tantalum (Ta) (space group #194), Ag in dilute solid solution by ML-r2SCAN meta-GGA => solution energy relative to the elemental solute 0.90 eV
SrHfO3/NaTaO3 on BiInO3(001) by an ML model of a dielectric-dependent hybrid + SOC (remark: this method failed a lab check) => valence band lineup (SrHfO3 measured from NaTaO3) -0.47 eV
Hf10Sc7N8 (space group Pm) by ML-r2SCAN meta-GGA => formation energy -1.35 eV atom⁻¹
Si2PICl3 (space group #2) by ML-r2SCAN+rVV10 => formation energy -0.88 eV atom⁻¹
Ge2PbAs3 (space group C2/m), As vacancy by ML-r2SCAN+rVV10 with HSE06 band edges (remark: further charges may be stable) => (−/0) acceptor level above the valence band 0.03 eV
IrSn3S (space group #129), (111) surface by ML-r2SCAN+rVV10 => vacuum work function 4.31 eV
melt-quenched amorphous (ZrO2)0.55(MgO)0.29(WO3)0.16 by ML-r2SCAN with HSE06's shift (remark: a learned potential made the glass; this method failed a lab check) => estimated Tauc gap 4.39 eV
Cu2CrTi3(PO4)6 (space group #1) by ML-r2SCAN+U => estimated band-gap energy 0.09 eV
KNbO3/La0.5Y0.5ScO3 on LaAl0.25Sc0.75O3(001) by an ML model of a dielectric-dependent hybrid + SOC (remark: this method failed a lab check) => conduction band lineup (La0.5Y0.5ScO3 measured from KNbO3) 3.29 eV
CsDyHgTe3 (space group Cmcm), Cs on Dy's site by ML-r2SCAN with HSE06 band edges (remark: further charges may be stable; 4f levels left out) => (0/+) donor level above the valence band 0.14 eV
Ti5Sn3 on diamond(110) by ML-r2SCAN meta-GGA => interface energy 2.73 J/m2
SrCaO2 (space group #2), (2-21) surface by ML-r2SCAN meta-GGA => VBM depth below vacuum 3.85 eV
rutile-type TiO2 (100) covered by Pt (001) by ML-r2SCAN+rVV10 (remark: this method failed a lab check) => W_sep 0.82 J/m2
monoclinic InGa3N4 (010) [wurtzite (11-20)]/trigonal Mg4Nb2O9 (0001) heterojunction by ML-r2SCAN+rVV10 with HSE06 band edges => valence band lineup (InGa3N4 measured from Mg4Nb2O9) 2.12 eV
MgAl3InSb4P2 (space group #4), for T = 300 K by ML-r2SCAN+rVV10 => isotopically pure κph 8.6 W/m·K
LaYGa2O6 (space group #70) by ML-r2SCAN meta-GGA => formation energy -2.94 eV atom⁻¹